At the ML-r2SCAN+rVV10 with HSE06 band edges level, rhombohedral BaTiO3(11-20) deposited on α-CdP2(100) shows a VBO (BaTiO3 − CdP2) of -2.7 eV.
According to ML-r2SCAN+rVV10 with HSE06 band edges, tetragonal BiOF(001) deposited on orthorhombic SrH2(011) has a VBO (BiOF − SrH2) of -1.8 eV.
According to ML-r2SCAN+rVV10 with HSE06 band edges, monoclinic Zn2V2O7(110) deposited on orthorhombic InPO4(010) has a VBO (Zn2V2O7 − InPO4) of 0.5 eV.
According to ML-r2SCAN+rVV10 with HSE06 band edges, chalcopyrite ZnSnSb2(101) deposited on hexagonal CdS(10-10) has a VBO (ZnSnSb2 − CdS) of 1.8 eV.
According to ML-r2SCAN+rVV10 with HSE06 band edges, orthorhombic Sc2Se3(001) deposited on tetragonal HgCdTe2(100) [zincblende (110)] has a VBO (Sc2Se3 − HgCdTe2) of -0.3 eV.
At the ML-r2SCAN+rVV10 with HSE06 band edges level, R-3c TeO3(01-12) on I4/mmm Ba2HfS4(001) shows a VBO (TeO3 − Ba2HfS4) of -2.0 eV.
According to ML-r2SCAN+rVV10 with HSE06 band edges, rhombohedral Bi2Se3(0001) deposited on cubic BaSnO3(110) has a VBO (Bi2Se3 − BaSnO3) of 1.7 eV.
At the ML-r2SCAN+rVV10 with HSE06 band edges level, P-4m2 HgCdTe2(001) [zincblende (100)] on R-3c Al2O3(0001) shows a VBO (HgCdTe2 − Al2O3) of 2.1 eV.